Estimated by a model fitted to DFT

## CuAu(101) coating on Li$_3$PO$_4$(010)
estimated r2SCAN+rVV10 results
remark: this method failed a lab check: a work of adhesion's change between two substrates
work of separation: 0.59 J/m^2

## cubic GaP(100)/tetragonal ZnGeAs$_2$(100) junction
estimated r2SCAN+rVV10 results
work of separation: 2.46 J/m^2

## cubic RuAl(100)/defect chalcopyrite ZnIn$_2$Te$_4$(001) junction
estimated r2SCAN+rVV10 results
remark: this method failed a lab check: work of separation
work of separation: 3.59 J/m^2

## hexagonal V$_2$AlC(0001)/Td-WTe$_2$(001) junction
estimated r2SCAN+rVV10 results
work of separation: 1.86 J/m^2

## β-Ta$_2$N(0001)/body-centered tetragonal In(101) junction
estimated r2SCAN+rVV10 results
work of separation: 3.08 J/m^2

## tetragonal Nb$_5$Te$_4$(100)/tetragonal FeGa$_3$(101) junction
estimated r2SCAN+rVV10 results
remark: this method failed a lab check: work of separation
work of separation: 1.29 J/m^2

## rock-salt NdS(100)/Heusler Co$_2$FeSi(100) junction
estimated r2SCAN+rVV10 results
work of separation: 2.15 J/m^2

## rhombohedral RbErS$_2$(10-11)/trigonal SrMg$_2$As$_2$(0001) junction
estimated r2SCAN+rVV10 results
work of separation: 0.5 J/m^2

## monoclinic Li$_3$TaO$_4$(001)/hexagonal AlN(10-10) junction
estimated r2SCAN+rVV10 results
work of separation: 1.85 J/m^2

## cubic ScPt$_3$(100)/cubic SrO(100) junction
estimated r2SCAN+rVV10 results
remark: this method failed a lab check: work of separation
work of separation: 1.05 J/m^2

## rhombohedral MgPdF$_6$(01-12)/tetragonal Li$_2$CN$_2$(101) junction
estimated r2SCAN+rVV10 results
work of separation: 0.75 J/m^2

## Ru(0001) coating on TiO2-terminated BaTiO$_3$(001)
estimated r2SCAN+rVV10 results
remark: this method failed a lab check: a work of adhesion's change between two substrates
work of separation: 2.25 J/m^2

## cubic Fe(110)/chalcopyrite AgGaTe$_2$(103) junction
estimated r2SCAN+rVV10 results
remark: this method failed a lab check: work of separation
work of separation: 2.23 J/m^2

## fcc Pd(100)/fcc Pb(100) junction
estimated r2SCAN+rVV10 results
work of separation: 2.87 J/m^2

## tetragonal Ba$_2$Nb$_5$O$_9$(001)/orthorhombic CsPbBr$_3$(010) junction
estimated r2SCAN+rVV10 results
remark: this method failed a lab check: work of separation
work of separation: 0.89 J/m^2

## Os(0001) on LaScO3(001) (orthorhombic perovskite structure)
estimated r2SCAN+rVV10 results
remark: this method failed a lab check: a work of adhesion's change between two substrates
work of separation: 1.65 J/m^2